Likewise, RbZnI3 [P6_3/mmc, hexagonal] possesses an ML-estimated polycrystalline bulk modulus of 9.7 GPa.
Cs6InTe4Cl (P6_3mc, hexagonal) features an ML-estimated lattice parameter a of 13.0 angstroms.
It is well established that the ML-estimated elastic constant c11 of Na3Li9Ho3AlSe12 is 36 GPa.
In the case of BaZn2F6, the room-temperature ML-estimated bulk modulus B is 66 gigapascals.
CaTb2S4 exhibits an ML-estimated fundamental band gap of 3.10 electron volts.
The ML-estimated volume per atom V₀ of Cr2(SeO3)3 lies near 13.86 Å³.
<!-- Ba1.95EuCd0.05CoSe5 ML-estimated band-gap energy: 1.1 eV -->
Actually the ML-estimated band gap of SbBrO is 3.0 eV.
Under ambient conditions, Sr3.68Ba0.32Al6O12Se has an ML-estimated Debye temperature θ_D of 363 K.
> what's the room-temperature ML-estimated formation enthalpy of H20Ir2Br13N5?
-0.62 eV/atom
It is known that TbCe3In has an ML-estimated indentation hardness of 1.4 GPa.
Parameter used for Si0.3Ge0.7O2 — ML-estimated E_g: 6.0 eV
Key facts about Cs2CaBr4
• ML-estimated heat of formation: -2.22 eV/atom
<!-- Mg7Nb3 ML-estimated formation enthalpy: -0.07 eV/atom -->
If I recall correctly, Lu0.7Tm0.3Zn2 has an ML-estimated θ_D of 281 K.
Bear in mind that Cu2Ga0.06Ge0.94Se3 has an ML-estimated longitudinal wave velocity of 3.72 mm/μs.